Output of a DFT surrogate (not first-principles results):

Calculations on YCaIrH6 (F-43m) with ML-HSE06 hybrid DFT yield an estimated E_g of 2.22 eV.